# ML estimates for materials that may not exist (not first-principles results)

With ML-r2SCAN+rVV10 shifted to the HSE06 gap, we obtain for ZnCdKCl$_{5}$ (space group C2/c) an ideal solar cell efficiency for a 0.5 μm thick absorber with direct absorption only of 0.0 %.